Learned estimates of DFT results for known or invented materials (not calculations):

Ca3Th3MoN8 (space group R-3m) by ML-r2SCAN => electron band mass 0.66 m_e
As13Al12Ge16 (space group Pm-3m, No. 221) by ML-r2SCAN => E_form -0.20 eV per atom
a-Ta0.9Ge0.1O2.45 on top of SiGe by ML-r²SCAN with hybrid band edges (remark: a learned potential made the glass; this method failed a lab check) => conduction-band offset ΔEc (Ta0.9Ge0.1O2.45 minus SiGe) 0.99 eV
Y2H21C5N6O10 (space group P21/m, No. 11) by ML-r²SCAN+rVV10 => shear modulus G 13.4 GPa
intermetallic Pt2Pd3Zn (space group Cmmm, No. 65) by ML-r2SCAN => predicted bandgap 0.00 eV
intermetallic Ir5Ga3 (space group P4/mmm, No. 123) by ML-r2SCAN => plasma energy 4.72 eV
P42/mmc PtS(110) on Fd-3m Si(100), fit 4 by ML-r²SCAN+rVV10 (remark: this method failed a lab check) => W_sep 2.19 J m-2
Hf2O3Te (space group Pca21, No. 29) by ML-HSE06 => predicted bandgap 1.79 eV
P63mc ZnO (0001)B with an Im-3m Mo (100) overlayer, coincidence cell 2 by ML-r²SCAN+rVV10 (remark: this method failed a lab check) => W_sep 3.53 J m-2
BaAsGaO4 (space group P212121, No. 19) by ML-r2SCAN => high-frequency dielectric constant 3.35
Ba2Mg(AlO3)2(11-2) surface (space group C2/m, No. 12), from the bulk band edges by ML-r2SCAN => ionisation energy 5.36 eV
intermetallic LaPdIr5(001) surface (space group P4/mmm, No. 123) by ML-r2SCAN => surface energy σ 1.45 J m-2